Machine-learning estimates for known or invented materials.

Calculations on Rh3Zn deposited on ZrO2 with ML-r2SCAN (remark: a learned potential made the glass) yield an unrelaxed work of adhesion of 1.58 J/m².
Calculations on amorphous Hf-Al-La-O (cation ratio Hf:Al:La = 45:38:17) with ML-r2SCAN+rVV10 (remark: a learned potential made the glass) yield a formation energy per atom of -3.58 eV/atom.
Calculations on the In0.625Ga0.375As0.5625P0.4375/In0.5625Ga0.4375As heterojunction, strained to InP (001) with ML-HSE06+SOC (remark: this method failed a lab check) yield a ΔE_c (In0.5625Ga0.4375As relative to In0.625Ga0.375As0.5625P0.4375) of -0.17 eV.
With ML-r2SCAN+rVV10 with HSE06 band edges, we obtain for a Se(P) center in AlGe2P (R3m, no. 160) (optimal growth conditions for forming the defect) (remark: further charges may be stable) a defect formation energy at mid-gap of 0.67 eV.
Calculations on a (0 0 1) slab of Hf3Pd4Zn4 (Immm, no. 71) with ML-r2SCAN yield an E_vac − E_F of 4.22 eV.
Calculations on a (11-22) slab of BaSr2Ag6 (P6/mmm, no. 191) with an ML model of the study of adsorption in HSE06+D4 (starting from r2SCAN's structures) yield an adsorption energy of hydrogen from HSE06 with the D4 dispersion correction of -0.25 eV.
With ML-r2SCAN, we obtain for YMgIr (P-62m, no. 189) a formation energy per atom of -0.70 eV/atom.
Calculations on P21/m Zn3Mo2O9(101) on I-42m Zr3GeO8(101) with ML-r2SCAN+rVV10 (remark: this method failed a lab check) yield a work of separation per unit area of 1.37 J/m².
Calculations on RbBaAu3 (P6/mmm, no. 191) with ML-r2SCAN yield a predicted band gap of 0.00 eV.
Calculations on the 1L ZrS3/VS2 interface with ML-r2SCAN+rVV10 with HSE06 band edges (remark: this method failed a lab check) yield an n-SBH of 0.95 eV.
With ML-PBEsol+U, we obtain for As7S8 (P-1, no. 2) an optical permittivity ε_opt of 5.90.
With ML-r2SCAN+rVV10, we obtain for the SrCN2 (11-20)/NiSi2 (110) interface (remark: this method failed a lab check) a work of separation per unit area of 0.97 J/m².
Calculations on Rh vacancy in BRhO3 (Pnma) (in the growth that favours it most) with ML-r2SCAN with HSE06 band edges (remark: further charges may be stable) yield a defect formation energy at mid-gap of 2.78 eV.
With ML-r2SCAN+rVV10, we obtain for the Y2MoO6 (100)/Cu2ZnGeSe4 (001) interface (remark: this method failed a lab check) a work of separation per unit area of 0.64 J/m².
Calculations on amorphous germanium-arsenic-tellurium-selenium (24 at.% Ge, 42 at.% As, 27 at.% Te and 7 at.% Se) with ML-r2SCAN+D3 (remark: a learned potential made the glass) yield a formation energy per atom of 0.07 eV/atom.
With ML-r2SCAN+rVV10 with HSE06 band edges, we obtain for a Sn(Ag) center in Ag2SnTe2S (Cmc21, no. 36) (optimal growth conditions for forming the defect) (remark: further charges may be stable) a defect formation energy at mid-gap of 0.88 eV.
Calculations on Al3Sc (111)/caesium chloride-type RuSi (110) with ML-r2SCAN+rVV10 (remark: this method failed a lab check) yield an interface separation energy of 2.92 J/m².
Calculations on CsMgPdF5 (Imma, no. 74) with ML-r2SCAN+rVV10 yield a formation energy per atom of -2.76 eV/atom.
Calculations on amorphous Zr-Y-Hf-O (cation ratio Zr:Y:Hf = 63:30:7) with ML-r2SCAN+rVV10 (remark: a learned potential made the glass) yield an elastic modulus (E) of 134 GPa.
With ML-r2SCAN on a learned potential's paths, we obtain for oxygen diffusion via vacancies in LiAcIrO5 (C2/c, no. 15) (ion charge: -2, path: the easiest) an activation energy for migration of 0.82 eV.
Calculations on Ni2PdTeO6 (C2/m, no. 12) with ML-r2SCAN yield an optical permittivity ε_opt of 5.64.
With ML-r2SCAN, we obtain for amorphous germanium-antimony-sulfur (40 at.% Ge, 22 at.% Sb and 38 at.% S) (remark: a learned potential made the glass) an ε_s of 22.5.
Calculations on crystalline Si3TiN4 on amorphous ZrO2 with ML-r2SCAN (remark: a learned potential made the glass; this method failed a lab check) yield a gate electrode EWF of 3.77 eV.
With ML-r2SCAN+rVV10, we obtain for C5H3CuIN3S (P21/c, no. 14) a shear modulus G of 6.2 GPa.
With ML-r2SCAN+rVV10, we obtain for LiGaSnS4 (I-4, no. 82) a shear modulus G of 17.6 GPa.
With ML-r2SCAN+rVV10 with HSE06 band edges, we obtain for Pnma Mg2SiO4(100) on R-3c Ga2O3(10-11) a ΔE_v (Mg2SiO4 relative to Ga2O3) of 0.17 eV.
Calculations on amorphous Sc37Si25Al21Ta17 oxide with an ML model of a learned potential yield a density ρ of 4.06 g cm⁻³.
With ML-DD-r2SCANH with spin-orbit coupling, we obtain for CsSb3O8 (P2/c, no. 13) a predicted band gap of 5.09 eV.
Calculations on a Vac(P)⁰ center in BeP2 (C2/c, no. 15) (μ_P at the P-rich limit) with ML-r2SCAN yield a formation energy E_f of 3.15 eV.
With ML-r2SCAN, we obtain for Y2MnGaC (P4/mmm, no. 123) a bulk modulus B_0 of 92 GPa.
Calculations on LiPa2AgPb2S8 (Imma, no. 74) with ML-r2SCAN+rVV10 yield a bulk modulus B_0 of 52 GPa.
With ML-r2SCAN, we obtain for InTa deposited on ZrO2, with 2 O/nm² at the interface (remark: a learned potential made the glass; this method failed a lab check) a gate electrode EWF of 4.06 eV.